Estimates from a network trained on simulations for materials that may not exist (not simulated directly):

α-chromium, dilute solid solution of palladium | ML-r²SCAN | solution energy relative to the elemental solute: 0.51 eV
RbLu(GeO3)2(103) slab in P-42_1m | ML-r²SCAN | surface energy γ: 1.05 J m-2
SrZnZr2N4(100) slab in Cmcm | ML-r²SCAN | surface energy γ: 1.42 J m-2
amorphous Ge9S91 | ML-HSE (remark: a learned potential made the glass) | predicted band gap excluding tail states: 3.27 eV
BiInBr6 in C2 | ML-HSE | predicted band gap: 3.59 eV
amorphous Hf0.96Zr0.04OxNy (N/(N+O) = 0.35) | ML-r²SCAN with HSE06's shift (remark: a learned potential made the glass; this method failed a lab check) | predicted optical band gap E_g from the Tauc plot: 3.49 eV
a-Mg2Ta2O7/GaN | ML-r²SCAN with hybrid band edges (remark: a learned potential made the glass; this method failed a lab check) | CBO (barrier for electrons): 1.67 eV
TlAg3S2 in Pbcn | ML-vdW-DF3-opt2 | predicted band gap: 0.60 eV
InGaAs (In fraction 0.0625)–InAlAs (In fraction 0.375) heterointerface, strained to InP (001) | ML-HSE06 + SOC (remark: this method failed a lab check) | conduction-band offset (In0.375Al0.625As minus In0.0625Ga0.9375As): 0.53 eV
Ba2Th2La2O in I4/mmm, Ba vacancy migration, ion charge: 2, path: the easiest | ML-r²SCAN+rVV10 on a learned potential's paths | E_m: 0.59 eV
MnFe8Rh3 in Pmn2_1 | ML-r²SCAN | plasma energy ħω_p: 3.92 eV
β-AlIn0.25Ga0.75O3–β-(Al0.75Ga0.25)2O3 heterointerface, strained to β-Al0.5In0.25Ga1.25O3 (010) | an ML model of a dielectric-dependent hybrid + SOC (remark: this method failed a lab check) | valence-band offset (β-AlIn0.25Ga0.75O3 minus β-Al1.5Ga0.5O3): 0.05 eV
chalcopyrite BeGeP2, Al substituting for Be | ML-r²SCAN with HSE06 band edges (remark: further charges may be stable) | (0/+1) thermodynamic transition level above the valence band edge: 1.57 eV
Ce3Al8C8S2 in P-3m1, (01-11) surface | ML-r²SCAN | workfunction: 3.59 eV
Mg3Ge2IrO10 in R-3 | ML-r²SCANh | high-frequency dielectric constant: 5.57
Mn5VAs2 in Iba2 | ML-r²SCAN | predicted band gap: 0.00 eV
TiWNi6 in P4/mmm | ML-r²SCAN | heat of formation: -0.18 eV per atom
Ru2IrB2 in P4/mbm | ML-r²SCAN | plasma energy ħω_p: 4.83 eV
Ce2(ThN2)N2 in P-3m1 | ML-r²SCAN (remark: without LO-TO splitting) | highest Γ-point phonon frequency: 556 cm^-1
CaCr2B6 in Immm | ML-r²SCAN | G: 167 GPa
crystalline W3MoC4 on amorphous HfO2 | ML-r²SCAN (remark: a learned potential made the glass) | work of adhesion W_ad for rigid separation: 1.62 J m-2
Nb6VNi2Rh2Au in P-1 | ML-HSE | predicted band gap: 0.00 eV
gadolinium tantalate(100) slab in P4/nbm | ML-r²SCAN | ionization potential (IP): 6.97 eV
Hf2PtO6 in P42/mnm | ML-r²SCAN | high-frequency dielectric constant: 5.49